ML-r²SCAN predicts that Zn2InOF5 (space group Cmm2) has an isotopically pure average lattice thermal conductivity at 300 K (r2SCAN, BTE) of 4 W/mK.
ML-r²SCAN predicts that Rb3Pb2PaO6 (space group P-1) (at 300 K) has a phonon thermal conductivity of the isotopically pure crystal of 1.4 W/mK.
ML-r²SCAN predicts that Pt2Sn2SeS (space group P21) has an isotopically pure average lattice thermal conductivity at 300 K (r2SCAN, BTE) of 10 W/mK.
ML-r²SCAN predicts that Al$_4$Sc$_3$LiSrN$_8$ (space group I4$_1$/a, no. 88) has an isotopically pure average lattice thermal conductivity at 300 K (r2SCAN, BTE) of 4 W/mK.
ML-r2SCAN+rVV10 predicts that CdMnTe$_2$ (space group Pmn2$_1$, no. 31) has an isotopically pure average lattice thermal conductivity at 300 K (r2SCAN, BTE) of 4 W/mK.
ML-r²SCAN predicts that Fe$_3$NaRb$_2$Te$_6$ (space group P1, no. 1) has an isotopically pure average lattice thermal conductivity at 300 K (r2SCAN, BTE) of 0.4 W/mK.
ML-r²SCAN gives La2O3 (space group P-3m1) (temperature: 300) an isotopically pure average lattice thermal conductivity at 300 K (r2SCAN, BTE) of 4 W/mK.
ML-r²SCAN predicts that BeSiN$_2$ (space group I-42d, no. 122) (temperature: 300) has an isotopically pure average lattice thermal conductivity at 300 K (r2SCAN, BTE) of 188 W/mK.
ML-r2SCAN+rVV10 predicts that TlAl$_5$ScLiSe$_{11}$ (space group P2$_1$/m, no. 11) has an isotopically pure average lattice thermal conductivity at 300 K (r2SCAN, BTE) of 0.9 W/mK.
ML-r²SCAN predicts that Mg2HgTeSe2 (space group Cmc21) has an isotopically pure average lattice thermal conductivity at 300 K (r2SCAN, BTE) of 1.3 W/mK.
ML-r2SCAN+rVV10 predicts that ordered Ga$_{0.2}$Al$_{0.8}$As (space group R3m, no. 160) (temperature: 300) has an isotopically pure average lattice thermal conductivity at 300 K (r2SCAN, BTE) of 50 W/mK.
ML-r²SCAN predicts that Zr2N2Te (space group Pccn) (at 300 K) has a phonon thermal conductivity of the isotopically pure crystal of 9 W/mK.
ML-r²SCAN predicts that In3BiO4Br4 (space group Pmm2) has an isotopically pure average lattice thermal conductivity at 300 K (r2SCAN, BTE) of 3.0 W/mK.
ML-r2SCAN+rVV10 predicts that CsLaSe2 (space group R-3m) has an isotopically pure average lattice thermal conductivity at 300 K (r2SCAN, BTE) of 2.6 W/mK.
ML-r²SCAN predicts that YLa$_2$Br$_3$F$_6$ (space group I-4, no. 82) (at 300 kelvin) has a phonon thermal conductivity of the isotopically pure crystal of 1.3 W/mK.
ML-r2SCAN+rVV10 predicts that Ag3VSe2S2 (space group Cmm2) has an isotopically pure average lattice thermal conductivity at 300 K (r2SCAN, BTE) of 1.1 W/mK.